ML-r²SCAN+rVV10 gives N2Se3 (space group P21/m) an elastic tensor component C12 of 6 GPa.